rhombohedral W₂U₂C₂N (R-3m, #166) by ML-r²SCAN => plasma frequency 2.62 eV
Pd(001) on RuB2(110) (ruthenium diboride structure) by ML-r2SCAN+rVV10 (remark: this method failed a lab check) => interface separation energy 4.21 J/m^2
P6₃mc CdSe(11-20) on Pnma Ni₃B(010) by ML-r2SCAN+rVV10 (remark: this method failed a lab check) => work of separation per unit area 2.24 J/m^2
monoclinic Sn₂CoSiO₅ (C2/m, #12) by ML-r2SCAN+U and HSE06 => ε(0) 15.4
O-terminated diamond(001)–V₃B₂ interface by ML-r2SCAN with HSE06 band edges (remark: this method failed a lab check) => n-type SBH 3.18 eV
F-terminated diamond(110)–Hf₂Cu interface by ML-r2SCAN with HSE06 band edges (remark: this method failed a lab check) => n-type SBH 0.91 eV
amorphous 77.3HfO₂·22.7Sc₂O₃ by ML-r2SCAN+rVV10 (remark: a learned potential made the glass) => mass density (ρ) 7.66 g/cm³
orthorhombic barium magnesium titanium oxide BaMgTi₂O₆ (Cmcm, #63) by ML-r²SCAN => bulk modulus K 104 GPa